Estimates from a network trained on simulations for known or invented materials (not simulated directly):

With ML-HSE, we obtain for Co10O24Sc2SnTe3(010) surface (Cmc2_1) (from the bulk band edges) a VBM depth below vacuum of 6.65 eV.
Calculations on Bi2Li8PdSe10(001) surface (C2/m) (from the bulk band edges) with ML-r²SCAN yield a VBM depth below vacuum of 5.15 eV.
Calculations on the (010) surface of Ag2SiO3 (P212121) (from the bulk band edges) with ML-HSE yield a VBM depth below vacuum of 6.70 eV.
With ML-HSE, we obtain for K3O4Sb(32-1) surface (P2/c) (from the bulk band edges) a VBM depth below vacuum of 4.80 eV.